GaIr₆Mn (space group P6̄m2) by ML-DFT (r2SCAN) => shear modulus 125 GPa
F₁₂Hf₃Na₂O (space group R3̄m) by ML-DFT (r2SCAN) => static dielectric constant 10
C₁₃H₁₇NO₃S₃ (space group P1̄) by ML-r2SCAN+rVV10 => formation energy -0.2 eV per atom
Hg0.5Cd0.3125Mg0.1875Se/Al0.6875Ga0.3125Sb on InP(001) by ML-HSE06 with spin–orbit coupling (remark: this method failed a lab check) => electron barrier from the first layer into the second 1.3 eV
GaS₄V₂ (space group Imm2) by ML-r2SCAN+rVV10 (remark: without LO-TO splitting) => highest zone-center phonon 404 cm⁻¹
HfNi₂O₈Si₂ (space group P2₁/c) by ML-r2SCAN+U => bulk modulus 135 GPa
Ac2NBr (space group R-3m) by ML-r2SCAN+rVV10 => bulk modulus 66 GPa
P6/mmm YCu5(10-10) on Pn-3m SiC2N4(110) by ML-r2SCAN+rVV10 (remark: this method failed a lab check) => work of separation 1.3 J/m²
Ba₃SnO(111) on top of Ta₂C(0001) by ML-r2SCAN+rVV10 (remark: this method failed a lab check) => work of separation 2.4 J/m²
glassy 54.5Li₂O-24.1Nb₂O₅-21.4WO₃ (mol%) by ML-r2SCAN with HSE06's shift (remark: a learned potential made the glass; this method failed a lab check) => estimated Tauc gap 4.4 eV
CaNa₂Se₄Si (space group I4̄) by ML-r2SCANh => static dielectric constant 9
PtS₈Sn₃ (space group P2₁/c) by ML-r2SCAN+rVV10 => estimated band gap 1.3 eV